Calculated results with some random noise added

With approximate HSE06, we obtain for the O vacancy beside Y on the Zr site in HfZrO4 (space group Pc) (an ordered alloy) a binding energy at E_F = mid-gap of 0.58 eV.

With approximate HSE06, we obtain for one O atom in an interstitial position and an extra H atom between lattice sites side by side in polar orthorhombic HfO2 a fixed-charge binding energy for H_i(+1) + O_i(-2) → H_i–O_i(-1) of 0.57 eV.

Calculations on a V_As vacancy paired with a vacancy on the Ga site in zinc-blende GaAs with approximate HSE06 (remark: v_As can rearrange into a lower defect; v_Ga can rearrange into a lower defect) yield a binding energy of the complex formed via v_As(+1) + v_Ga(-3) → v_As–v_Ga(-2) of 1.81 eV.

With approximate HSE06, we obtain for C substituting for Si paired with the F-on-C substitution at nearest-neighbour distance in 4H-SiC (space group P63mc) a complex binding energy for total charge +2 of 1.89 eV.